Output of a DFT surrogate for materials that may not exist (not first-principles results):

Calculations on Zn and Sb on each other's sites in Zn2InSb2 (P-3m1) (charge: 0) with ML-r²SCAN yield an energy cost of swapping two nearby atoms of 1.1 eV. With ML-r²SCAN, we obtain for a pair of In_Bi and Bi_In antisite defects in BiIn3N4 (P21, no. 4) (charge: 0) an energy cost of swapping two nearby atoms of 0.1 eV. Calculations on a pair of Al_Ag and Ag_Al antisite defects in Ag2Al5 (P63/mmc, no. 194) (charge: 0) with ML-r²SCAN yield an energy cost of swapping two nearby atoms of 0.4 eV. With ML-r²SCAN, we obtain for a pair of P_Ni and Ni_P antisite defects in LaNi2P2C (I4/mmm, no. 139) (charge: 0) an energy cost of swapping two nearby atoms of 2.8 eV. Calculations on a pair of Hf_Ti and Ti_Hf antisite defects in TiHf4O10 (P-1, no. 2) (charge: 0) with ML-r²SCAN yield an energy cost of swapping two nearby atoms of -0.1 eV. With ML-r²SCAN+rVV10, we obtain for a pair of Ca_Pt and Pt_Ca antisite defects in Ca4Pt (Cmce, no. 64) (charge: 0) an energy cost of swapping two nearby atoms of 2.8 eV. Calculations on a pair of Be_O and O_Be antisite defects in BeO (beryllium oxide) (I4/mcm, no. 140) (charge: 0) with ML-r²SCAN yield an energy cost of swapping two nearby atoms of 12.0 eV. Calculations on a pair of Ag_Cu and Cu_Ag antisite defects in Ag2Cu(VO3)4 (P-1, no. 2) (charge: 0) with ML-r²SCAN yield an energy cost of swapping two nearby atoms of 0.6 eV. With ML-r²SCAN+U, we obtain for La and Co on each other's sites in La4Co3N10 (Cmce) (charge: 0) an energy cost of swapping two nearby atoms of 4.7 eV. With ML-r²SCAN, we obtain for a pair of Ti_Ga and Ga_Ti antisite defects in Ga2Ti2O7 (Fd-3m, no. 227) (charge: 0) an energy cost of swapping two nearby atoms of 0.4 eV. With ML-r²SCAN, we obtain for a pair of Bi_Ga and Ga_Bi antisite defects in BiGaO3 (C2/c, no. 15) (charge: 0) an energy cost of swapping two nearby atoms of 2.2 eV. Calculations on In and Zr on each other's sites in InZrSbO6 (P21) (charge: 0) with ML-r²SCAN yield an energy cost of swapping two nearby atoms of 0.3 eV. With ML-r²SCAN, we obtain for Cd and Pb on each other's sites in Pb2CdTeO6 (C2/c) (charge: 0) an energy cost of swapping two nearby atoms of 0.9 eV. Calculations on the Pt–V exchange defect in PtV3O9 (C2/c, no. 15) (charge: 0) with ML-r²SCAN yield an energy cost of swapping two nearby atoms of 1.8 eV. With ML-r²SCAN, we obtain for Ga and O on each other's sites in GaO (Pnma) (charge: 0) an energy cost of swapping two nearby atoms of 7.4 eV. With ML-r²SCAN, we obtain for a pair of S_Ir and Ir_S antisite defects in IrS2 (iridium disulfide) (P63/mmc, no. 194) (charge: 0) an energy cost of swapping two nearby atoms of 4.1 eV. With ML-r²SCAN, we obtain for a pair of Mg_Nd and Nd_Mg antisite defects in Nd2Mg (Cmcm, no. 63) (charge: 0) an energy cost of swapping two nearby atoms of 0.6 eV. Calculations on a pair of Te_Cd and Cd_Te antisite defects in MgCdTeS (I4/mmm, no. 139) (charge: 0) with ML-r²SCAN+rVV10 yield an energy cost of swapping two nearby atoms of 3.2 eV. Calculations on a pair of Ir_La and La_Ir antisite defects in LaIr4P3 (P-3m1, no. 164) (charge: 0) with ML-r²SCAN yield an energy cost of swapping two nearby atoms of 5.7 eV. Calculations on a pair of Ge_Zr and Zr_Ge antisite defects in Sr2Zr6Ge3 (P-62m, no. 189) (charge: 0) with ML-r²SCAN yield an energy cost of swapping two nearby atoms of 2.4 eV. With ML-r²SCAN+U, we obtain for a pair of Fe_Mg and Mg_Fe antisite defects in magnesioferrite (magnesium ferrite) (charge: 0) an energy cost of swapping two nearby atoms of 0.6 eV. Calculations on P and Hg on each other's sites in Li4HgP2 (Cc) (charge: 0) with ML-r²SCAN+rVV10 yield an energy cost of swapping two nearby atoms of 2.3 eV. With ML-r²SCAN, we obtain for a pair of Mg_Y and Y_Mg antisite defects in Y2MgGe2 (P4/mbm, no. 127) (charge: 0) an energy cost of swapping two nearby atoms of 1.9 eV. With ML-r²SCAN, we obtain for a pair of Bi_In and In_Bi antisite defects in InBi5 (Cmmm, no. 65) (charge: 0) an energy cost of swapping two nearby atoms of 0.1 eV. Calculations on a pair of Ni_Rh and Rh_Ni antisite defects in Ni2PdRh3 (P-62m, no. 189) (charge: 0) with ML-r²SCAN yield an energy cost of swapping two nearby atoms of -0.1 eV. Calculations on a pair of Zn_P and P_Zn antisite defects in Cs3NaZn5Cd2P6 (P212121, no. 19) (charge: 0) with ML-r²SCAN yield an energy cost of swapping two nearby atoms of 1.9 eV. With ML-r²SCAN, we obtain for Ga and Ti on each other's sites in Ti3Ga4C6 (R-3m) (charge: 0) an energy cost of swapping two nearby atoms of 2.3 eV. With ML-r²SCAN, we obtain for a pair of Pt_Sc and Sc_Pt antisite defects in ScPt5 (P6/mmm, no. 191) (charge: 0) an energy cost of swapping two nearby atoms of 2.4 eV. Calculations on a pair of Bi_S and S_Bi antisite defects in BiSnS3 (P-31m, no. 162) (charge: 0) with ML-r²SCAN+rVV10 yield an energy cost of swapping two nearby atoms of 1.9 eV. With ML-r²SCAN, we obtain for a pair of Na_In and In_Na antisite defects in NaInO2 (sodium indate) (R-3m, no. 166) (charge: 0) an energy cost of swapping two nearby atoms of 1.7 eV. Calculations on Fe and Pb on each other's sites in Hf20Fe4Bi9Pb3 (P21/m) (charge: 0) with ML-r²SCAN yield an energy cost of swapping two nearby atoms of 1.8 eV. Calculations on a pair of Ag_Mg and Mg_Ag antisite defects in MgCuAg14 (Amm2, no. 38) (charge: 0) with ML-r²SCAN yield an energy cost of swapping two nearby atoms of 0.0 eV.